Estimated by a model fitted to DFT

estimated HSE06 predicts that vacancy-assisted Hf on C sites (with V_C), q = -1 in C in Fd-3m (diamond-cubic) has a diffusion barrier of 8.89 eV.
ML-estimated HSE06 predicts that the As_C substitutional defect directly beside one Te atom in place of a host C atom in 3C-SiC has a binding energy (Fermi level at the conduction band's bottom) of -0.74 eV.
ML-HSE06 gives a nearest-neighbor pair of an extra, interstitial chromium atom and lutetium at a hafnium site in polar orthorhombic HfO2 (remark: shallow levels aren't counted) a -3/-4 transition level relative to the CBM (downward) of 0.03 eV.
ML-predicted HSE06 gives the nearest-neighbour configuration of a vacant O site and substitutional K on the Zn site in wurtzite ZnO a binding energy associated with K_Zn(-1) + v_O(+2) → K_Zn–v_O(+1) of 2.06 eV.
estimated HSE06 gives substitutional Bi on the Si site and the As-on-Si substitution on neighbouring sites in zinc-blende SiGe in F-43m (an ordered alloy) a reaction energy gain for As_Si(+1) + Bi_Si(+1) → As_Si–Bi_Si(+2) of -0.24 eV.
ML-estimated HSE06 predicts that a single Sn atom replacing Al in the first coordination shell of one Na atom in an interstitial position in sapphire (Al2O3) (remark: shallow levels aren't counted) has a 0/-2 thermodynamic level (from VBM) of 7.54 eV.
ML-estimated HSE06 gives a complex of Fe replacing a Ga atom and interstitial Ga in wurtzite GaN in P63mc a binding energy evaluated at the valence band's top of 1.03 eV.
estimated HSE06 gives N_O with a neighbouring V_O with charge +3 in ZrO2 in P21/c (monoclinic) a migration energy of 1.91 eV.